Machine-learning estimates for possibly hypothetical materials

Ga2SbP(110) slab (space group I-42d); ML-r2SCAN+rVV10; ionization potential (IP) 5.09 eV